| Formula | Space group | Case | Theory | Migration barrier [eV] |
|---|---|---|---|---|
| ZnCdTe2 | P-4m2 | Te migration by the vacancy mechanism, charge: -2, path: the easiest | ML-HSE06 on a learned potential's paths | 1.38 |
| yttrium | Im3̄m | migration of the yttrium interstitial, path: the easiest | ML-r2SCAN on a learned potential's paths | 0.15 |
| Ta | Im-3m | Ta migration by the interstitial mechanism, path: the easiest | ML-r2SCAN on a learned potential's paths | 0.09 |
| TiAg₂Te₁₄Pd | P4/n | V(Te) migration, path: the easiest | ML-r2SCAN on a learned potential's paths | 0.60 |
| BaGaSbS | R3m | migration of the barium interstitial, ion charge: 2, path: the easiest | ML-HSE06 on a learned potential's paths | 0.70 |
| Cu₃TaTeS₃ | R3m | V(Cu) migration, ion charge: 1, path: the easiest | ML-r2SCAN on a learned potential's paths | 0.98 |
| Li₄Ge | P2₁3 | migration of the lithium interstitial, path: the easiest | ML-r2SCAN on a learned potential's paths | 0.01 |
| La₁₀Zr₃Ti₇N₂₀ | C2 | V(N) migration, path: the easiest | ML-r2SCAN on a learned potential's paths | 2.19 |
| ordered Si₀.₅Ge₀.₅As | F4̄3m | V(As) migration, ion charge: 3, path: the easiest | ML-HSE06 on a learned potential's paths | 0.97 |
| BiPtO | P4/nmm | V(O) migration, path: the easiest | ML-r2SCAN on a learned potential's paths | 1.12 |
| magnesium silicon phosphide | I4̄2d | migration of the magnesium interstitial, ion charge: 2, path: the easiest | ML-HSE06 on a learned potential's paths | 0.32 |
| Cs₂BaSiO₄ | C2/m | migration of the barium interstitial, ion charge: 2, path: the easiest | ML-HSE06 on a learned potential's paths | 0.45 |
| Ti₅Ni₈ | I4̄3m | V(Ni) migration, path: the easiest | ML-r2SCAN on a learned potential's paths | 0.88 |
| Na₁₄Mn₂O₉ | P3̄ | migration of the sodium interstitial, ion charge: 1, path: the easiest | ML-HSE06 on a learned potential's paths | 0.67 |
| Li2TaNbO6 | R3 | Li migration by the vacancy mechanism, charge: 1, path: the easiest | ML-HSE06 on a learned potential's paths | 1.25 |
| CsRbPtS2 | Imm2 | Rb migration by the vacancy mechanism, charge: 1, path: the easiest | ML-HSE06 on a learned potential's paths | 0.62 |
| GaTa₃N₆ | R3̄ | V(Ta) migration, ion charge: 2, path: the easiest | ML-r2SCAN on a learned potential's paths | 2.47 |
| Cd3Y2O5S | P4/mmm | Cd migration by the vacancy mechanism, charge: 2, path: the easiest | ML-r2SCAN on a learned potential's paths | 0.73 |
| Sm₂TeO₆ | P2₁ | migration of the samarium interstitial, ion charge: 3, path: the easiest | ML-r2SCAN on a learned potential's paths | 1.41 |
| Pb₄SnTi₃O₁₂ | I4mm | V(O) migration, ion charge: -2, path: the easiest | ML-HSE06 on a learned potential's paths | 0.61 |
| MnSnP₂ | I4̄2d | V(Mn) migration, ion charge: 2, path: the easiest | ML-r2SCAN+rVV10 on a learned potential's paths | 1.11 |
| ordered Sn₀.₅Ge₀.₅S | R3m | V(Sn) migration, ion charge: 2, path: the easiest | ML-r2SCAN+rVV10 on a learned potential's paths | 0.60 |
| β-NaFeO2-type magnesium tin nitride | - | migration of the magnesium interstitial, ion charge: 2, path: the easiest | ML-HSE06 on a learned potential's paths | 1.25 |
| AgScTe₂ | I4̄2d | migration of the silver interstitial, ion charge: 1, path: the easiest | ML-HSE06 on a learned potential's paths | 0.14 |